Estimated by a model fitted to DFT

| Formula | Theory | Work of separation [J/m^2] |
|---|---|---|
| Pnma Sb2S3(100) on Pm-3m SrTiO3(110) | ML-estimated r2SCAN+rVV10 | 0.58 |